Surrogate-model predictions

estimated r2SCAN+rVV10 run on Cmcm Zr3AlN(010) on Fm-3m TaC(100) finished: work of separation W_sep = 3.44 J m⁻²
estimated r2SCAN+rVV10 run on IrSi (010) deposited on Cu3Au (110) finished: work of separation W_sep = 3.02 J m⁻²
estimated r2SCAN+rVV10 run on A15 W (100) deposited on CaNb2O6 (010) (remark: this method failed a lab check: work of separation) finished: work of separation W_sep = 2.41 J m⁻²
estimated r2SCAN+rVV10 run on Zn (0001) on top of Nb-terminated Nb2AlC (0001) (remark: this method has passed no lab check, and failed one on pairs that react) finished: work of separation W_sep = 3.43 J m⁻²
estimated r2SCAN+rVV10 run on Imm2 Cu2SnTe3(010) on Ama2 Sr2SnS4(100) (remark: this method failed a lab check: work of separation) finished: work of separation W_sep = 0.48 J m⁻²
estimated r2SCAN+rVV10 run on Hf3Al3C5 (0001) deposited on Y5Ge3 (10-10) finished: work of separation W_sep = 2.68 J m⁻²
estimated r2SCAN+rVV10 run on NdZn (100) deposited on ZnGa2S4 (100) (remark: this method failed a lab check: work of separation) finished: work of separation W_sep = 2.1 J m⁻²
estimated r2SCAN+rVV10 run on Ni (100) deposited on As2Se3 (010) (remark: this method failed a lab check: work of separation) finished: work of separation W_sep = 2.04 J m⁻²